# Predictions of a model fitted to DFT for real and hypothetical materials

[ML-r2SCAN] ruthenium containing dissolved niobium at 750 kelvin: free energy of grain boundary segregation = -0.32 eV
[ML-r2SCAN] CaFeCoP2 (I-4m2), (112) surface: electron work function = 3.91 eV
[ML-r²SCAN with HSE06 band edges] VZn₃ in contact with 6H-SiC(0001) (remark: this method failed a lab check): Schottky barrier height for electrons = 1.06 eV
[ML-HSE06] gallium niobate (GaNbO₄) (Cmmm): electronic part of the relative permittivity (εel) = 4.82
[ML-DD-r²SCANH with spin-orbit coupling] Cs₂NaInP₂ (Ibam): predicted energy band gap = 2.30 eV
[an ML model of a dielectric-dependent hybrid + spin-orbit coupling] junction between Ba₀.₅Sr₀.₅Zr₀.₅Sn₀.₅O₃ and Ba₀.₅Pb₀.₅Zr₀.₅Hf₀.₅O₃ on Ba₀.₅Pb₀.₅Zr₀.₅Hf₀.₅O₃(001) (remark: this method failed a lab check): band offset CBM(Ba₀.₅Pb₀.₅Zr₀.₅Hf₀.₅O₃) − CBM(Ba₀.₅Sr₀.₅Zr₀.₅Sn₀.₅O₃) = -1.09 eV
[ML-HSE06] K2UF6 (P-62m): electronic part of the relative permittivity (εel) = 2.32
[ML-r²SCAN+U and HSE06] Ac₃NpO₇ (Cmcm): electronic part of the relative permittivity (εel) = 4.02
[ML-r2SCAN] NaSr₂Ag₂F₉ (P2₁): average lattice thermal conductivity κL at 300 K without isotope scattering (Boltzmann transport equation, r2SCAN) = 1.17 W/(m K)
[ML-r²SCAN+rVV10 with HSE06 band edges] I4/mcm Zr2Si(101) on Ia-3 La2O3(110) (remark: this method failed a lab check): Schottky barrier height for electrons = 0.98 eV
[ML-r2SCAN] Ti₃Ni₄Al₂ (P3̄m1): B0 = 165 GPa
[ML-r²SCAN+rVV10 with HSE06 band edges] CaSc₂O₄(001)/MgSiN₂(100) interface: band offset VBM(CaSc₂O₄) − VBM(MgSiN₂) = -1.24 eV
[ML-r²SCAN+rVV10] SrF₂(110)/CaSe(100) interface (remark: this method failed a lab check): separation work = 0.61 J m-2
[ML-r2SCAN] Hf2TiTe (P4/mmm): formation energy from the elements = -0.31 eV atom⁻¹
[ML-r²SCAN with HSE06 band edges] ErAs on ZnSe(001) (remark: this method failed a lab check; 4f levels left out): Schottky barrier height for electrons = 0.88 eV
[ML-r²SCAN+rVV10 with HSE06 band edges] Na₂Ag₂PuSe₄ (C2/m), Ag-site Sr (remark: further charges may be stable): trap level Et − Ev (0/-) = 1.05 eV
[ML-r²SCAN+rVV10 with HSE06 band edges] ZrSe₂ monolayer on a Cd(0001) electrode (remark: this method failed a lab check): Schottky barrier height for electrons = 0.21 eV
[ML-r2SCAN] aluminum containing dissolved tin at 850 kelvin: free energy of grain boundary segregation = -0.65 eV
[ML-r²SCAN+rVV10] amorphous Si₂₄.₉Al₁₂Li₄.₆O₃₅.₁N₂₃.₄ (remark: a learned potential made the glass): E-modulus = 148 GPa
[ML-HSE06 + spin-orbit coupling] junction between AlP and GaAs₁₋ₓPₓ (x = 0.125) on Al₀.₀₆₂₅Ga₀.₉₃₇₅P(001) (remark: this method failed a lab check): band offset CBM(GaAs₀.₈₇₅P₀.₁₂₅) − CBM(AlP) = 0.58 eV
[ML-r²SCAN+rVV10] BaTi₂O₅(101̄)/CdTe(110) interface (remark: this method failed a lab check): separation work = 0.46 J m-2
[ML-r²SCAN+rVV10] melt-quenched amorphous In₂O₃-ZnO-B₂O₃-Ga₂O₃ (molar ratio 62.9:27.6:6:3.4) (remark: a learned potential made the glass): ρ = 6.45 g/cm3
[ML-r²SCAN+rVV10] Ca2Bi2O2Se3 (C2/m), (20-1) surface: surface energy γ = 0.42 J m-2
[ML-r2SCAN] Sc₃Ir₂Ga (P4/mmm): shear modulus G = 65 GPa
[ML-r²SCAN+rVV10 with HSE06 band edges] Cr(110)/La₂SiO₅(1̄01) (X1 oxyorthosilicate structure) stack: Schottky barrier height for electrons = 2.13 eV
[ML-r2SCAN] Mg₈Ge (Cmcm), (331) face: surface energy γ = 0.67 J m-2
[ML-r²SCAN+rVV10] MnCo₃Rh₈ (I222): predicted energy band gap = 0.00 eV
[ML-r²SCAN+rVV10 with HSE06 band edges] Ir(001)/YVO₄(110) (zircon structure) stack: Schottky barrier height for electrons = 0.75 eV
[ML-HSE06] HgIrF₆ (P3̄1c), (0001) face, from the bulk band edges: ionization potential = 9.17 eV
[ML-r²SCAN with HSE06 band edges] Cr₃Ge in contact with CdSe(0001) (remark: this method failed a lab check): Schottky barrier height for electrons = -0.32 eV
[ML-r2SCAN] NbPd (P3̄m1), neutral Nb vacancy, Nb-rich chemical potentials: E_form = 2.30 eV
[ML-r²SCAN with HSE06 band edges] Cs3SiSe3 (C2/m), As on Se's site (remark: further charges may be stable): trap level Et − Ev (0/-) = 1.53 eV